Values estimated by a neural network for materials that may not exist

triclinic Zn2Al4SrSi3P10 [P1] was studied in ML-DD-r2SCANH, where its predicted VBM–CBM gap equals 2.08 eV.
Within ML-HSE06 hybrid DFT, monoclinic ScMnMgO4 [C2/c] is found to have a predicted VBM–CBM gap of 3.09 eV.
Within ML-HSE06 hybrid DFT, NaCo3Te8 [I4/mcm] is found to have a predicted VBM–CBM gap of 0.00 eV.
LiYI4 [P2/m] was studied in ML-HSE06 hybrid DFT, where its predicted VBM–CBM gap equals 3.03 eV.